Read every value below as a machine-learned estimate of what the stated method would give, not as a calculation or measurement. Some random noise has been added.

Entry for the ZnBi2V cluster in Ge (Fd-3m): estimated HSE06 total binding energy (energy released on assembling the neutral cluster from isolated neutral defects) = about 4.5 eV.
Estimated pair binding energy (neutral charge states, negative if unbound) for Na substituting for Ge as a nearest neighbour of N at a site normally held by Si in SiGe, ordered as zinc blende (the real alloy is random) (estimated HSE06): 2.90 eV.
The entry for a pair of adjacent defects in Si comprising one vanadium atom in an interstitial position and an interstitial vanadium atom records the estimated HSE06 neutral binding energy (referenced to the two isolated neutral defects, positive if pairing is favoured) as 0.7 eV.
Based on estimated HSE06, the neutral-state binding energy for the C interstitial and the Cu-on-Ge substitution in adjacent positions in the SiGe lattice is estimated at 1.89 eV.
Within the estimated HSE06 approximation, the defect-pair binding energy (all species neutral, positive for attraction) for the C-on-Ge substitution as a nearest neighbour of substitutional H on the Ge site in Ge takes the value 0.46 eV.
Estimated HSE06 neutral-pair binding energy for SiGe (F-43m) with one Mn atom in place of a host Ge atom sitting right next to one Zr atom in an interstitial position: 2.5 eV.
Applied to a single W interstitial in the first coordination shell of an extra Cu atom between lattice sites in silicon, estimated HSE06 gives the pair binding energy (neutral charge states, negative if unbound) as 0.93 eV.
According to estimated HSE06, the defect-pair binding energy for Ge (Fd-3m) containing Ga occupying one Ge site and Sr substituting for Ge as nearest neighbours (remark: all defects neutral) equals 0.5 eV.
The predicted pair binding energy (neutral charge states, negative if unbound) for the Mn-on-Ge substitution directly beside a substitutional Li atom in Ge (Fd-3m), using estimated HSE06, is 0.95 eV.
For an interstitial B atom attached to the vacancy-dopant cluster Bi4V in germanium, estimated HSE06 gives the incremental binding energy (separate cluster and interstitial minus the combined complex, all neutral) as about 1.53 eV.
Checked the estimated HSE06 defect-defect binding energy for SiGe (F-43m) with W on the Si sublattice sitting right next to an extra Ta atom between lattice sites (remark: all defects neutral) and got 2.5 eV.
For the O-on-Ge substitution and an extra H atom between lattice sites side by side in Ge, the neutral-state binding energy at the estimated HSE06 level of theory is 1.9 eV.
When Pd on the Ge sublattice with Hf at an interstitial site as its nearest neighbour in SiGe is treated with estimated HSE06, the pair stabilization energy (energy saved by combining two neutral defects into a neutral complex) is 1.33 eV.
The interstitial detachment energy (cost of moving the added interstitial far from the cluster, all species neutral) that estimated HSE06 assigns to Si (Fd-3m) containing one Ta atom in an interstitial position attached to the vacancy-dopant cluster Te3V is 1.4 eV.
At the estimated HSE06 level, the trapping energy (energy released when the neutral cluster binds one more neutral interstitial) for W at an interstitial site bound to a single Mg2V defect in silicon is 2.8 eV.
In this work, the total complex binding energy (summed formation energies of the neutral constituents minus that of the neutral cluster) for a vacant site bordered by one In and three Al in substitutional positions in Ge (Fd-3m) at the estimated HSE06 level is 2.84 eV.
